ML-r²SCAN + spin-orbit coupling gives Cd2MgAsI3 (space group P-1) a r2SCAN gap with the coupling of 1.9 eV.
ML-r²SCAN+U predicts that indium gallium manganese fluoride (InGaMnF6) (space group P312, #149) has a highest longitudinal phonon frequency at gamma of 524 cm-1.